gallium(III) sulfide (P-3m1, trigonal), at 300 kelvin by ML-r2SCAN+rVV10 → frequency at 90% cumulative lattice thermal conductivity 146 cm-1
Lu2In3N5 (P213), at 300 K by ML-DFT (r2SCAN) → frequency at 90% cumulative lattice thermal conductivity 105 cm-1
Li2CdSnSe2S2 (Fmm2, orthorhombic), at 300 kelvin by ML-DFT (r2SCAN) → frequency at 90% cumulative lattice thermal conductivity 80 cm-1
Ca2GeSb6Te3Se10 (R3m, rhombohedral), at 300 kelvin by ML-r2SCAN+rVV10 → frequency at 90% cumulative lattice thermal conductivity 103 cm-1
Mn4Co2GeTeO12 (Pm, monoclinic), at 300 kelvin by ML-r2SCAN+U → frequency at 90% cumulative lattice thermal conductivity 167 cm-1
silver hafnium selenide (Ag4HfSe4) (I-42m, tetragonal), at 300 kelvin by ML-r2SCAN+rVV10 → frequency at 90% cumulative lattice thermal conductivity 73 cm-1
Mg4OF6 (P4bm, tetragonal), at 300 kelvin by ML-DFT (r2SCAN) → frequency at 90% cumulative lattice thermal conductivity 263 cm-1
Li5Al(PO4)2F2 (P-3, trigonal), at 300 kelvin by ML-DFT (r2SCAN) → frequency at 90% cumulative lattice thermal conductivity 176 cm-1